Estimated by a model fitted to DFT

Formula; Theory; Remark; Work of interfacial separation [J/m2]
ScNi2 (111) (Fd-3m)/SrZrO3 (100) (Pm-3m) interface; surrogate r2SCAN+rVV10; this method failed a lab check: work of separation; 2.55
Ti3Se4 (10-10) (P6_3/m)/MgRh2O4 (110) (Fd-3m) interface; surrogate r2SCAN+rVV10; this method failed a lab check: work of separation; 2.93
R-3 In6WO12(11-20) on Pnma ThS2(100); surrogate r2SCAN+rVV10; -; 0.98
Ti5Si3 (0001) (P6_3/mcm)/NbPd3 (101) (I4/mmm) interface; surrogate r2SCAN+rVV10; -; 4.6
Fm-3m KI(110) on Pnma ScAlO3(100); surrogate r2SCAN+rVV10; -; 0.8
Pd2Si (0001) (P-62m)/AgScO2 (0001) (R-3m) interface; surrogate r2SCAN+rVV10; this method failed a lab check: work of separation; 2.01
Co2FeAl (100) (Fm-3m)/Nd2O2Se (01-11) (P-3m1) interface; surrogate r2SCAN+rVV10; this method failed a lab check: work of separation; 1.8
Pd (111) (Fm-3m)/BaNiF6 (11-20) (R-3m) interface; surrogate r2SCAN+rVV10; this method failed a lab check: work of separation; 1.12